Machine-learning estimates, not calculations

{"formula": "4H-SiC", "case": "H substituting for Si adjacent to a single Ti atom replacing Si", "xc": "ML-predicted HSE06", "remark": "shallow levels aren't counted", "(-1/-2) level measured from the valence band maximum [eV]": 1.68}